Formula, Space group, Method, Vibrational free energy (200 K) [meV/atom]
BeZn2O3, "C2/c, No. 15", ML-r2SCAN meta-GGA, 66.8
Co7O2(PO6)(PO4), Imma, ML-r2SCAN+U, 66.7
Co2VF6, "P1, No. 1", ML-r2SCAN+U+rVV10, 37.7
PMoO5, "Cm, No. 8", ML-r2SCAN+U, 81.6
EuTaO4, I41/a, ML-r2SCAN meta-GGA, 50.8
Ca2In2Se3O2, P-3m1, ML-r2SCAN+rVV10, 14.1
OsCr2RbO6, "P-1, No. 2", ML-r2SCAN+U+rVV10, 57.7
PdMn2ZnO6, "P1, No. 1", ML-r2SCAN+U, 58.8
InCd2LiTe4, "I-42m, No. 121", ML-r2SCAN+rVV10, -15.3
CaHf4As6O24, "R-3, No. 148", ML-r2SCAN meta-GGA, 61.2
FeAsO4, "I-4, No. 82", ML-r2SCAN meta-GGA, 60.2
MgCd3S4, P-43m, ML-r2SCAN+rVV10, 10.6
CdSiN2, "Pna21, No. 33", ML-r2SCAN meta-GGA, 76.9
Co2LiF6, "P42nm, No. 102", ML-r2SCAN+U, 42.1
Er5Si2Sb2, "Cmce, No. 64", ML-r2SCAN meta-GGA, -5.3
Ga2ZnSiAs4, "P-42m, No. 111", ML-r2SCAN+rVV10, 16.1
Cs3AsS4, R-3, ML-r2SCAN meta-GGA, -10.8
Zr3CaP4, "R-3m, No. 166", ML-r2SCAN meta-GGA, 26.2
Mn2BaAs2, "I4/mmm, No. 139", ML-r2SCAN+rVV10, -1.4
SrPHO2, "P4/mmm, No. 123", ML-r2SCAN meta-GGA, 83.9
CoGa2NdO7, "I4122, No. 98", ML-r2SCAN+U, 58.9
FeTe2, "P-3m1, No. 164", ML-r2SCAN+rVV10, -6.6
Hg3FeZn3Mg3F22, "P42nm, No. 102", ML-r2SCAN+U, 30.5
KSbBrF3, "Pbca, No. 61", ML-r2SCAN meta-GGA, 6.4